Throughout this document, values are a machine-learned model's estimates of what the named functional would produce, not calculations or measurements. Some random noise has been added.

Applied to a film of TiAl(101) on CaF2(111) (fluorite structure) with an amount of Mn equivalent to 0.43 ML at the interface (remark: this method failed a lab check: a work of adhesion's change between two substrates), ML-r2SCAN+rVV10 gives the work of separation after relaxation as 0.6 J/m².
The ML-HSE06 result for the pairwise binding energy of an extra H atom between lattice sites paired with one B atom in place of a host Ge atom at nearest-neighbour distance in SiGe, ordered as zinc blende (the real alloy is random) (remark: all defects neutral) is 1.6 eV.
The entry for S at an interstitial site in the first coordination shell of substitutional Sb on the Zn site in wurtzite ZnO (remark: all defects neutral) records the ML-HSE06 defect-defect binding energy as about 1.7 eV.
This section concerns Sb on the Ge sublattice and a single Li atom replacing Ge in adjacent positions in the germanium lattice, whose defect-pair binding energy (all species neutral, positive for attraction) in ML-HSE06 is 1.52 eV.
Q: What is the ML-HSE06 complex binding energy (sum of the two neutral formation energies minus that of the neutral pair) for the first-neighbour pair formed by substitutional Sn on the Te site and the Te monovacancy in monolayer MoTe2? A: about 0.6 eV.
Density functional theory with ML-r2SCAN puts the work of separation for the interface between Rh(111) and ZrSiO4(100) (zircon structure) containing N at a dose of 5.1e14 cm^-2 (remark: not checked against measurements) at 0.3 J/m².
In the ML-r2SCAN+rVV10 description of the Cr(110)/TaC(110) (rock salt structure) interface with C at a dose of 9.5e14 cm^-2 (remark: this method has passed no lab check, and failed one on pairs that react), the relaxed work of separation (cost per unit area of detaching the film, with the impurity on the more favourable face) is about 3.8 J/m².
The ML-r2SCAN result for the relaxed separation energy per unit area of Au(111) in contact with B-ended aluminium diboride-type NbB2(0001) across an interface containing C at a dose of 6.0e14 cm^-2 (remark: not checked against measurements) is about 0.41 J/m2.
For a system consisting of Te on a host lattice site at the SiGe(110) face beneath a layer of Ca (remark: an idealized interface), the ML-r2SCAN bulk-to-interface segregation energy is about -2.33 eV.
With exchange and correlation described by ML-HSE06, the neutral binding energy (referenced to the two isolated neutral defects, positive if pairing is favoured) for Sn on the Si sublattice as a nearest neighbour of a single Br atom replacing Ge in SiGe (F-43m) is about 0.3 eV.
For reference, the ML-HSE06 defect-pair binding energy for a single Br atom replacing Te directly beside one P atom in place of a host Te atom in ZnTe (remark: all defects neutral) is 1.75 eV.
For a system consisting of an interstitial Au atom immediately neighbouring substitutional Cu on the Ge site in germanium, the ML-HSE06 binding energy (neutral pair relative to its separate neutral parts, positive if bound) is about 2.11 eV.
Q: What is the ML-HSE06 neutral complex binding energy for SiGe, ordered as zinc blende (the real alloy is random) with the Se-on-Ge substitution sitting right next to the W_i defect? A: about 0.8 eV.
Density functional theory with ML-r2SCAN puts the segregation energy for Sb on the Si sublattice at the Si(001) face beneath a layer of amorphous ErLaO3 (remark: an idealized interface; a learned potential made the glass) at about -0.4 eV.
